Q: What does ML-r2SCAN+rVV10 give for Se66Ba20S14 glass (remark: a learned potential made the glass)?
A: The Young's modulus is 19.6 GPa.

Task: estimate the ML-HSE06 + SOC result for the Al0.4375Ga0.5625As0.75P0.25/ZnSe heterojunction, (110) orientation, at the in-plane lattice constant of Cd0.625Mg0.375S (remark: this method failed a lab check).
Answer: electron barrier from the first layer into the second -0.28 eV

Task: estimate the ML-r2SCAN+rVV10 result for the Sb (01-12)–monolayer GeS interface.
Answer: unrelaxed work of separation 0.40 J/m²

Task: estimate the ML-r2SCAN+rVV10 result for rhombohedral LaAlO3 (01-12) with a hexagonal Ru (0001) overlayer (remark: this method failed a lab check).
Answer: work of separation 1.27 J/m²

Task: estimate the ML-DFT-r2SCAN result for the Bi–Tl antisite pair in thallium bismuth selenide (R-3m) (charge: 0).
Answer: energy to exchange two nearby atoms 0.67 eV

Task: estimate the ML-DFT-r2SCAN result for CaPd2CuP (P4/nmm).
Answer: plasma frequency 4.31 eV

Q: What does ML-RPBE give for the (01-12) surface of AgSb2Te4 (R-3m)?
A: The adsorption energy of H by RPBE is 0.31 eV.

Q: What does ML-r2SCAN+U give for Li4Cr2Ti3C3O16 (Ibam)?
A: The shear modulus is 57 GPa.